Machine-learning estimates, not calculations

crystal & space group & case & method & result \\
\hline
4H-silicon carbide & - & interstitial vanadium diffusion, neutral charge state & ML-estimated HSE06 & migration barrier 2.92 eV \\
Sc2O3 & Ia-3 & Be hopping via vacancies, bixbyite, on Sc's site, paired with a vacancy of Sc, charge -4 & estimated r2SCAN & migration barrier 1.98 eV \\
ZnS & - & Be substituting Zn and migrating via a Zn vacancy with charge -2, zinc-blende & ML-estimated r2SCAN & energy barrier for diffusion (excluding formation) 1.51 eV \\
monoclinic HfO2 & - & +3 state of interstitial W & ML-r2SCAN & migration energy 2.76 eV \\
ZnTe & - & Be_int [+2], zinc-blende & surrogate HSE06 & migration barrier 0.48 eV \\